| crystal | symmetry | functional | estimated bandgap [eV] |
|---|---|---|---|
| Al3LaC3 | R3m | ML-DFT-HSE06 | 0.73 |